Machine-learning estimates, not calculations

anatase TiO2, 1NN complex of Mg substituting for Ti with Cu on the Ti sublattice by ML-predicted HSE06 (remark: shallow levels aren't counted) -> location of ε(-3/-4) above the valence band edge 2.05 eV
orthorhombic Si2N2O, single Li atom replacing Si and Zn on the Si sublattice on neighbouring sites by ML-estimated HSE06 (remark: shallow levels aren't counted) -> energy of the -3/-4 transition above the valence band top 3.35 eV
monoclinic HfO2 (P21/c), extra, interstitial N atom beside substitutional N on the O sublattice by ML-HSE06 -> binding energy (positive if they attract) (between neutral defects) 2.47 eV
α-Al2O3, Sn substituting for Al next to an extra Na atom between lattice sites by ML-estimated HSE06 -> fixed-charge binding energy for Sn_Al(+1) + Na_i(+1) → Sn_Al–Na_i(+2) -0.35 eV
diamond cubic silicon (Fd-3m), complex formed by a vanadium substitutional and an interstitial oxygen atom by ML-predicted HSE06 -> complex binding energy for vanadium(Si)′ + O(i)^× → (vanadium(Si)-O(i))′ (> 0 is attractive) 0.38 eV
3C-SiC, S_C-Li_i complex by surrogate HSE06 (remark: shallow levels aren't counted) -> +3/+1 charge-state transition energy above the VBM 1.95 eV
SiO2, Te on O moving with a neighbouring V_O carrying total charge 0, α-quartz by ML-r2SCAN -> migration enthalpy 4.88 eV
C (Fd-3m), oxygen at a carbon site paired with a nickel atom at an interstitial site by ML-estimated HSE06 -> fixed-charge binding energy (q = -2) 3.14 eV